Estimated by a model fitted to DFT

compound  theory  remark  W_sep [J/m^2]
VN(001) (rock salt type)–Au(001) interface  ML-estimated r2SCAN+rVV10  this method has passed no lab check, and failed one on pairs that react  1.6